Surrogate-model predictions

## wurtzite GaN, Be on Ga's site next to Y on Ga's site
ML-estimated HSE06 results
equilibrium binding energy at the valence band's top: 0.36 eV

## rutile SnO2, Al-on-Sn substitution and the Cl-on-O substitution side by side
ML-HSE06 results
complex binding energy for total charge +3: 1 eV

## wurtzite ZnO (P63mc), Y-on-Zn substitution as a nearest neighbour of the Ga_O substitutional defect
estimated HSE06 results
complex binding energy, Ga_O(+3) + Y_Zn(+1) → Ga_O–Y_Zn(+4): -1.14 eV

## rhombohedral LaAlO3 (R-3c), N at a site normally held by O and a single Fe atom replacing Al on neighbouring sites
ML-estimated HSE06 results
stabilization energy of the pair in Fe_Al(0) + N_O(0) → Fe_Al–N_O(0): 0.44 eV

## 4H-SiC (P63mc), B_Si-Sb_C pair
surrogate HSE06 results
binding energy for B_Si(-1) + Sb_C(+1) → B_Si–Sb_C(0): 1.88 eV

## zircon, ZrSiO4, nearest-neighbour pair of Al at a site normally held by Si and substitutional Ti on the Si site
ML-estimated HSE06 results
binding energy of the pair in charge state -1: 0.05 eV

## C (Fd-3m), nearest-neighbour configuration of Cd at a site normally held by C and Ag occupying one C site
ML-estimated HSE06 results
equilibrium binding energy at the conduction band's bottom: -0.86 eV

## germanium, vacancy on the Ge sublattice paired with Bi occupying one Ge site at nearest-neighbour distance
surrogate HSE06 results
energy released by the reaction Bi_Ge(+1) + v_Ge(-3) → Bi_Ge–v_Ge(-2): 1.64 eV

## rutile GeO2, Na_Ge substitution paired with an extra, interstitial carbon atom
ML-HSE06 results
defect-pair binding energy for Na_Ge(-3) + C_i(+2) → Na_Ge–C_i(-1): 3.64 eV

## anatase TiO2, extra H atom between lattice sites directly beside S occupying one O site
surrogate HSE06 results
energy released by the reaction S_O(+4) + H_i(+1) → S_O–H_i(+5): -0.14 eV

## monoclinic HfO2, Al-on-Hf substitution paired with an extra N atom between lattice sites at nearest-neighbour distance
ML-estimated HSE06 results
binding energy with pair and constituents neutral: 3.05 eV

## hafnon, HfSiO4, nearest-neighbour configuration of Al at a site normally held by Hf and the W_Hf substitutional defect
ML-HSE06 results
pair binding energy (Al_Hf(-1) + W_Hf(-4) → Al_Hf–W_Hf(-5)): -0.99 eV

## monoclinic ZrO2, Mg on Zr's site next to interstitial Na
estimated HSE06 results
binding energy when E_F lies at the host's own trapped hole's level: -0.01 eV

## bulk 2H-WS2, C substituting for S next to C replacing a S atom
surrogate HSE06 results
pair binding energy (C_S(0) + C_S(0) → C_S–C_S(0)): 1.37 eV

## crystalline InGaZnO4, with Ga and Zn ordered in rows, substitutional Sr on the In site and the O_i defect on neighbouring sites
ML-HSE06 results
reaction energy gain for Sr_In(+1) + O_i(+1) → Sr_In–O_i(+2): 0.79 eV

## bixbyite In2O3, Zn on In's site next to a vacancy of O
surrogate HSE06 results
pair binding energy (Zn_In(-1) + v_O(+2) → Zn_In–v_O(+1)): 1.44 eV

## bulk hexagonal BN, interstitial N atom and the K_B substitutional defect side by side
ML-predicted HSE06 results
binding energy (positive if they attract) (K_B(0) + N_i(+1) → K_B–N_i(+1)): 3.72 eV

## HfZrO4 (Pc), Mn on Hf's site next to N on O's site, an ordered alloy
surrogate HSE06 results
binding energy (positive if they attract) (Mn_Hf(0) + N_O(+1) → Mn_Hf–N_O(+1)): 1.4 eV

## wurtzite AlN, C interstitial next to Be occupying one Al site
ML-HSE06 results
charge-conserving binding energy for Be_Al(-1) + C_i(+1) → Be_Al–C_i(0): 1.93 eV

## bulk 2H-MoS2, complex of Si on the Mo sublattice and W substituting for Mo at nearest-neighbour separation
surrogate HSE06 results
neutral binding energy: -0.17 eV

## cuprite Cu2O, 1NN complex of Si on the O sublattice with K at an interstitial site
ML-estimated HSE06 results
binding energy with the Fermi level at the valence band's top: 0.25 eV

## zinc-blende GaSb, Na occupying one Ga site and interstitial Mn side by side
surrogate HSE06 results
charge-conserving binding energy for Na_Ga(-1) + Mn_i(+2) → Na_Ga–Mn_i(+1): 1.19 eV

## fluorite CaF2, interstitial Co paired with interstitial F
ML-predicted HSE06 results
binding energy for Co_i(+2) + F_i(0) → Co_i–F_i(+2): 1.21 eV

## CuAu-I ordered InGaAs2 (P-4m2), complex of Fe at an interstitial site and the Mo-on-In substitution at nearest-neighbour separation, an ordered alloy
estimated HSE06 results
pair binding energy at total charge +1: 0.4 eV